Surrogate-model predictions

We ran ML-estimated r2SCAN+rVV10 on cubic Pt(111) covered by hexagonal Co(10-11) and found that its work of separation per unit area is 4.7 J/m².
We ran ML-estimated r2SCAN+rVV10 on tetragonal SnF₄(001) covered by cubic NaCl(100) and found that its work of separation per unit area is 0.26 J/m².
When cubic TbN(100) covered by cubic Ca₃SnO(100) is calculated with ML-estimated r2SCAN+rVV10, the work of separation per unit area is 1.01 J/m².
When tetragonal RbN₃(001) covered by tetragonal Ni₃P(110) is calculated with ML-estimated r2SCAN+rVV10 (remark: this method failed a lab check: work of separation), the work of separation per unit area is 0.54 J/m².
When tetragonal CdSnAs₂(101) covered by orthorhombic W₂C(101) is calculated with ML-estimated r2SCAN+rVV10 (remark: this method failed a lab check: work of separation), the work of separation per unit area is 2.8 J/m².
When P4/mbm Nb3Si2(111) on P63/mmc Hf(10-11) is calculated with ML-estimated r2SCAN+rVV10, the work of separation per unit area is 4.19 J/m².
When P213 CoSi(110) on Cmcm ZrSi2(010) is calculated with ML-estimated r2SCAN+rVV10, the work of separation per unit area is 3.36 J/m².
We ran ML-estimated r2SCAN+rVV10 on hexagonal AlN(10-10) covered by cubic LuMg(100) (remark: this method failed a lab check: work of separation) and found that its work of separation per unit area is 2.48 J/m².
We ran ML-estimated r2SCAN+rVV10 on cubic NaCl(100) covered by TiSi₂(001) (Cmcm) (remark: this method failed a lab check: work of separation) and found that its work of separation per unit area is 0.27 J/m².
When orthorhombic Ta₅B₆(010) covered by cubic Al(110) is calculated with ML-estimated r2SCAN+rVV10, the work of separation per unit area is 3.24 J/m².
When La(111) on a scheelite-structured CaMoO₄(001) substrate is calculated with ML-estimated r2SCAN+rVV10 (remark: this method failed a lab check: a work of adhesion's change between two substrates), the interface separation energy is 1.86 J/m².
When orthorhombic LiC(112) covered by W(111) (Im-3m) is calculated with ML-estimated r2SCAN+rVV10 (remark: this method failed a lab check: work of separation), the work of separation per unit area is 2.19 J/m².
We ran ML-estimated r2SCAN+rVV10 on hexagonal MoC(10-10) covered by cubic TbMg(100) and found that its work of separation per unit area is 3.94 J/m².
When Fm-3m Cu(111) on P3221 CaIr2P2(0001) is calculated with ML-estimated r2SCAN+rVV10 (remark: this method failed a lab check: work of separation), the work of separation per unit area is 2.39 J/m².
When orthorhombic ThSe₂(101) covered by cubic TmAu(111) is calculated with ML-estimated r2SCAN+rVV10 (remark: this method failed a lab check: work of separation), the work of separation per unit area is 1.68 J/m².
We ran ML-estimated r2SCAN+rVV10 on tetragonal Y₂BiO₂(103) covered by hexagonal ZrTe(10-11) and found that its work of separation per unit area is 1.57 J/m².
We ran ML-estimated r2SCAN+rVV10 on tetragonal HgCdTe₂(001) [zincblende (100)] covered by orthorhombic HfSi(001) (remark: this method failed a lab check: work of separation) and found that its work of separation per unit area is 1.1 J/m².
When hexagonal CdS(0001)A covered by hexagonal YSi₂(11-20) is calculated with ML-estimated r2SCAN+rVV10 (remark: this method failed a lab check: work of separation), the work of separation per unit area is 1.41 J/m².
When tetragonal Ta₂Si(211) covered by cubic HfN(100) is calculated with ML-estimated r2SCAN+rVV10, the work of separation per unit area is 2.76 J/m².
We ran ML-estimated r2SCAN+rVV10 on cubic Gd₂Ti₂O₇(100) covered by cubic TaC(100) (remark: this method failed a lab check: work of separation) and found that its work of separation per unit area is 1.37 J/m².
When tetragonal HfO₂(100) covered by cubic SrTe(100) is calculated with ML-estimated r2SCAN+rVV10, the work of separation per unit area is 0.66 J/m².
We ran ML-estimated r2SCAN+rVV10 on Pmn21 TaIrTe4(001) on F-43m CuBr(110) (remark: this method failed a lab check: work of separation) and found that its work of separation per unit area is 0.21 J/m².
We ran ML-estimated r2SCAN+rVV10 on orthorhombic RuAs₂(001) covered by cubic TiRu(100) (remark: this method failed a lab check: work of separation) and found that its work of separation per unit area is 3.75 J/m².
We ran ML-estimated r2SCAN+rVV10 on Fd-3m ZrMo2(111) on I4/mmm TiAl3(001) and found that its work of separation per unit area is 4.58 J/m².